Estimated by a model fitted to DFT

Calculations on an In–C defect pair (In_Si–Cᵢ) in 4H-SiC (P6₃mc, no. 186) with ML-estimated hybrid DFT (HSE06) yield an Eb (> 0 is attractive) for In_Si⁻ + Cᵢ⁺ → (In_Si-Cᵢ)⁰ of 0.82 eV.
With surrogate hybrid DFT (HSE06), we obtain for a Cd–Si defect pair (Cd_Hf–Si_Hf) in monoclinic HfO₂ (remark: shallow levels aren't counted) an E(-/2-) - E_VBM of 1.39 eV.